Machine-learning estimates, not calculations

[ML-DFT-HSE06] hexagonal La2O3 (P-3m1, no. 164), defect pair of a Te dopant on an O site and a La vacancy defect: binding energy ((Te(O)–Vac(La)) (q = +3) from Te(O) (q = +4) + Vac(La) (q = -1), positive = bound) = 5.93 eV
[estimated DFT-HSE06] MgO (Fm-3m), Be on Mg's site next to Ti on Mg's site: binding energy (Fermi level at the conduction band minimum, positive = bound) = 0.48 eV
[estimated DFT-HSE06] monoclinic HfO2, defect pair of an Al dopant on a Hf site and a Mo dopant on a Hf site: binding energy ((Al(Hf)–Mo(Hf)) (q = 0) from Al(Hf) (q = -1) + Mo(Hf) (q = +1), positive = bound) = 0.4 eV
[ML-predicted DFT-HSE06] wurtzite GaN (P63mc), F on N's site next to interstitial Mn: binding energy ((F(N)–Mn(i)) (q = +2) from F(N) (q = +2) + Mn(i) (q = 0), positive = bound) = 0.39 eV
[ML-estimated DFT-HSE06] α-Al2O3 (R-3c, no. 167), defect pair of a Ga dopant on an Al site and a Li dopant on an Al site: binding energy ((Ga(Al)–Li(Al)) (q = -2) from Ga(Al) (q = 0) + Li(Al) (q = -2), positive = bound) = 0.05 eV
[ML-predicted DFT-HSE06] wurtzite AlN (P63mc), Ge on Al's site next to interstitial K: binding energy ((Ge(Al)–K(i)) (q = +2) from Ge(Al) (q = +1) + K(i) (q = +1), positive = bound) = -0.52 eV
[ML-predicted DFT-HSE06] 4H-SiC, defect pair of a B dopant on a Si site and a F dopant on a C site: binding energy ((B(Si)–F(C)) (q = 0) from B(Si) (q = -1) + F(C) (q = +1), positive = bound) = 1.64 eV
[surrogate DFT-HSE06] zinc-blende AlAs (F-43m), Ba on Al's site next to C on Al's site: binding energy ((Ba(Al)–C(Al)) (q = +1) from Ba(Al) (q = 0) + C(Al) (q = +1), positive = bound) = 0.97 eV
[ML-estimated DFT-HSE06] bixbyite In2O3 (Ia-3), N on O's site next to interstitial Fe: binding energy ((N(O)–Fe(i)) (q = +5) from N(O) (q = +3) + Fe(i) (q = +2), positive = bound) = -1.45 eV
[surrogate DFT-HSE06] monoclinic Ga2O3, defect pair of a Si dopant on a Ga site and a Si dopant on a Ga site: binding energy ((Si(Ga)–Si(Ga)) (q = +2) from Si(Ga) (q = +1) + Si(Ga) (q = +1), positive = bound) = -0.3 eV
[ML-estimated DFT-HSE06] baddeleyite (ZrO2), defect pair of a Se dopant on an O site and a W dopant on a Zr site: binding energy ((Se(O)–W(Zr)) (q = +2) from Se(O) (q = 0) + W(Zr) (q = +2), positive = bound) = 0.5 eV
[surrogate DFT-HSE06] zinc-blende CdTe (F-43m), B on Cd's site next to interstitial Li: binding energy ((B(Cd)–Li(i)) (q = 0) from B(Cd) (q = +1) + Li(i) (q = +1) + 2 e⁻, positive = bound) = -0.2 eV